Rough figures, taken from calculations and perturbed at random.

Here the transition level above valence band (-1/-2) for a vacancy of As next to interstitial H in zinc-blende AlAs (F-43m) is given by approximate HSE as about 1.4 eV.
Going by approximate r2SCAN (VASP, relaxed, k points: 4), the segregation energy from the bulk for sample 7 of silicon contacted by amorphous Ti₀.₅₀Si₀.₅₀ with the Si atom at site 3 of plane 1 (adjacent to 4 Ti and 2 Si) replaced by P should be about -1.4 eV.
The table lists the approximate HSE binding energy (positive if they attract) (between neutral defects) for the C–H complex (C_Ga–Hᵢ) in GaN as 4.38 eV.
Note on Cl as an interstitial at the interface of In0.5Al0.5As on In0.5Ga0.5As(001) (1.44×10¹⁴ per cm²): segregation energy (from the interior of In0.5Al0.5As) with approximate r²SCAN is about -0.07 eV.
For the C–Ga complex (CO–GaSi) in quartz (SiO₂) (P3₂21) (remark: C_O–Ga_Si can rearrange into a lower defect), the transition level above valence band (0/-1) expected from approximate PBE0 is 4.76 eV.
As for vacancy-assisted diffusion of substitutional N on Se sites in ZnSe (1+ charge state), the top of the highest hop in which the guest moves with approximate r²SCAN comes out at about 2.74 eV.
In this work, the conduction offset (film less substrate) for P21/c La2SiO5(010) on R-3m RbSmS2(10-14) (remark: 4f levels left out) at the approximate r2SCAN+rVV10 with HSE06 band edges level is 1.3 eV.
Here the activation energy of diffusion for vacancy-assisted diffusion of substitutional Sn on Ag sites in Ag is given by approximate r²SCAN as about 2.0 eV.
The approximate r2SCAN (VASP, on a learned potential's structure, grain ang: 15, mesh ang: 32, relaxed ang: 10) data give the segregation energy per defect for a Σ19(331) rhodium grain boundary containing an interstitial oxygen impurity at site 1 as about -1.36 eV.
If you need the binding energy (positive if they attract) (between neutral defects) for F on O's site next to P on Si's site in ZrSiO4 (I41/amd), approximate HSE gives 2.8 eV.
For the P–P complex (PSi–PSi) in 4H-SiC, we find the approximate HSE binding energy (positive if they attract) (Fermi level at the valence band's top) to be -0.87 eV.
The approximate r2SCAN+rVV10 with HSE06 band edges prediction for the hole barrier of tetragonal Ba₂CaWO₆(001) contacted by bcc Cr(100) (remark: this method failed a lab check: a barrier's change between two metals on one substrate) is about 2.86 eV.
Density functional theory with approximate r2SCAN+rVV10 puts the work of separation for a tetragonal Ba₄As₂O(001)/rhombohedral LiRhO₂(0001) junction at about 1.2 J/m².
For C in place of Sb at the interface of InAs on GaSb(001) (1.33×10¹⁴ per cm²), we find the approximate r²SCAN energy relative to the main interface site (in place of Sb, in the interior of GaSb) to be about 0.12 eV.
With approximate r2SCAN+rVV10 with HSE06 band edges, the conduction offset (film less substrate) for cubic PbTe(100)/tetragonal InGaSb₂(100) [zincblende (110)] is about -0.63 eV.
With the approximate r²SCAN functional, the segregation energy (from the interior of GaAs) for substitutional Be on the Al or Ga site at the AlAs/GaAs(001) heterointerface (impurity sheet density 0.78×10¹⁴ cm⁻²) works out to about 0.08 eV.
For substitutional Zn on the Al or Ga site at the Al₀.₂₅Ga₀.₇₅As/GaAs(001) heterointerface (impurity sheet density 0.78×10¹⁴ cm⁻²), the segregation energy (from the interior of Al0.25Ga0.75As) at the approximate r²SCAN level of theory is about -0.07 eV.
